Approximate values from a learned model for possibly hypothetical materials (not simulated directly):

formula	symmetry	case	theory	remark	result
Pd9PtIn2	P4/mmm, #123	-	ML-r2SCAN	-	energy of formation -0.31 eV/atom
Ca4PdAu	P4/mmm, #123	-	ML-r2SCAN	-	plasma frequency 3.47 eV
hexagonal TaS2 (0001) on top of trigonal SiO2 (10-11), lattice match 3	-	-	ML-r²SCAN+rVV10	this method failed a lab check	work of separation 0.68 J/m²
RbNaHfS3	C2/c	(11-1) surface	ML-r2SCAN	-	ionization energy 4.92 eV
B2Te5(310) surface	I4/m, #87	-	ML-r²SCAN+rVV10	-	surface energy 0.28 J/m2
YGa0.75Lu0.25O3/PbTiO3 on BaSn0.5Ge0.5O3(001)	-	-	an ML model of a dielectric-dependent hybrid with spin–orbit coupling	this method failed a lab check	hole barrier from the first layer into the second -1.01 eV
InxGa1−xAs (x = 0.9375)/AlAs1−xSbx (x = 0.25) heterostructure, coherently strained to (001)-oriented AlAs0.25Sb0.75	-	-	ML-HSE06 with spin–orbit coupling	this method failed a lab check	electron barrier from the first layer into the second 0.90 eV
YBO2Se	Cmc2_1, #36	erbium-on-yttrium substitution (Er_Y)	ML-r²SCAN with HSE06 band edges	further charges may be stable; 4f levels left out	transition level above valence band (+1/0) 0.12 eV